Estimates for ideal, clean interfaces

| Compound | Functional | Remark | Work of separation [J/m²] |
|---|---|---|---|
| Pm-3m PaIr3 (110)/F-43m LiAlSi (110) interface | ML-r2SCAN+rVV10 | this method failed a lab check: work of separation | 4.12 |
| Pm-3m PrB6 (111)/P63/mmc K3As (10-10) interface | ML-r2SCAN+rVV10 | this method failed a lab check: work of separation | 0.75 |
| P-6m2 TaN (10-10)/P63/mmc Lu (10-10) interface | ML-r2SCAN+rVV10 | - | 3.38 |
| Pm-3m BaMoO3 (110)/Pnnm Pd2B (010) interface | ML-r2SCAN+rVV10 | - | 1.24 |
| P63/mmc C(0001) on I4/mcm Co2B(101) | ML-r2SCAN+rVV10 | - | 0.42 |
| P63/mmc Cr2AlC (0001)/Pnma ThS2 (011) interface | ML-r2SCAN+rVV10 | this method failed a lab check: work of separation | 2.33 |
| Cmcm CaTi2O4 (001)/Pbcn V2C (110) interface | ML-r2SCAN+rVV10 | - | 2.83 |
| Amm2 KNbO3 (100)/Pbam Bi2Al4O9 (001) interface | ML-r2SCAN+rVV10 | - | 0.46 |
| W (110) coating on wolframite-type MgWO4 (−111) | ML-r2SCAN+rVV10 | this method failed a lab check: a work of adhesion's change between two substrates | 1.86 |
| P-43m Cu3TaSe4(110) on R-3m Ba3As2O8(01-12) | ML-r2SCAN+rVV10 | - | 0.92 |
| Pmmn Cu3Al (100)/Pm-3m MgAg (110) interface | ML-r2SCAN+rVV10 | - | 2.49 |
| C2/m Gd3BiO3 (100)/Pm-3m KZnF3 (100) interface | ML-r2SCAN+rVV10 | - | 1.14 |
| P-6m2 MoC (11-20)/Fm-3m ZrC (100) interface | ML-r2SCAN+rVV10 | - | 2.55 |
| Cmcm YSi(111) on R-3m RbLuO2(0001) | ML-r2SCAN+rVV10 | this method failed a lab check: work of separation | 0.3 |
| F-43m InAs (111)A/Fm-3m Li2O (111) interface | ML-r2SCAN+rVV10 | - | 0.34 |
| Fm-3m Co (100)/Fm-3m SnTe (110) interface | ML-r2SCAN+rVV10 | this method failed a lab check: work of separation | 2.11 |